Learned estimates of DFT results for materials that may not exist (not first-principles results)

trigonal Ba-Ir-In compound Ba2IrIn6 (space group P-3m1, no. 164) by ML-r2SCAN, quasi-harmonic to first order -> direction-averaged linear expansion coefficient α_L(300 K) computed with the r2SCAN functional 17.4 ppm/°C
La3InAs2 (space group P63/mmc) by ML-r2SCAN, quasi-harmonic to first order -> direction-averaged linear expansion coefficient α_L(300 K) computed with the r2SCAN functional 10.8 ppm/°C
hexagonal Sr4Nb2SnPbO12 (space group P6_3mc, no. 186) by ML-DFT-r2SCAN -> average linear thermal expansion coefficient at room temperature 9.8 ppm/°C
In2GeO (space group I-42d) by ML-r2SCAN+rVV10 -> average linear thermal expansion coefficient at room temperature 7.8 ppm/°C
hexagonal Ga8C (gallium carbide) (space group P6_3/mmc, no. 194) by ML-DFT-r2SCAN -> average linear thermal expansion coefficient at room temperature 19.7 ppm/°C
tetragonal Sr2TiO4 (strontium titanium oxide) (space group I4/mmm, no. 139) by ML-r2SCAN, quasi-harmonic to first order -> direction-averaged linear expansion coefficient α_L(300 K) computed with the r2SCAN functional 11.4 ppm/°C
orthorhombic SrGe (strontium germanide) (space group Cmcm, no. 63) by ML-DFT-r2SCAN -> average linear thermal expansion coefficient at room temperature 15.7 ppm/°C
hexagonal SrMg2Sc3AgHg2 (space group P-6m2, no. 187) by ML-DFT-r2SCAN -> average linear thermal expansion coefficient at room temperature 15.1 ppm/°C
trigonal Gd2ReC2 (gadolinium rhenium carbide) (space group P31m, no. 157) by ML-DFT-r2SCAN -> average linear thermal expansion coefficient at room temperature 6.3 ppm/°C
triclinic Hf-Co-Ir-Rh compound Hf3CoIr4Rh3 (space group P1, no. 1) by ML-r2SCAN, quasi-harmonic to first order -> direction-averaged linear expansion coefficient α_L(300 K) computed with the r2SCAN functional 7.5 ppm/°C
orthorhombic Zr-Al-Ga compound Zr2Al2Ga (space group Immm, no. 71) by ML-r2SCAN, quasi-harmonic to first order -> direction-averaged linear expansion coefficient α_L(300 K) computed with the r2SCAN functional 9.3 ppm/°C
TiAl6Mo2WO17 (space group I-4) by ML-r2SCAN+U -> average linear thermal expansion coefficient at room temperature 4.1 ppm/°C